Approximate values from a learned model for known or invented materials:

- Re (0001)/SiO₂ (0001) (quartz type) interface: ML-r2SCAN+rVV10 with HSE06 band edges Schottky barrier to the conduction band 2.68 eV
- Pd₁₇Ga₄Ca₆Na (R3m): ML-DFT (PBEsol) room-temperature resistivity 21.4 micro-ohm cm
- junction between SrTiO₃ and BiAl₀.₅Ga₀.₅O₃, pseudomorphic on SrTiO₃(001): an ML model of a dielectric-dependent hybrid+SOC (remark: this method failed a lab check) conduction-band offset (BiAl₀.₅Ga₀.₅O₃ minus SrTiO₃) 0.02 eV
- Sc₂Mg₂Te₅ (P6₃/mmc): ML-r2SCAN and PBEsol+U static εr 20.6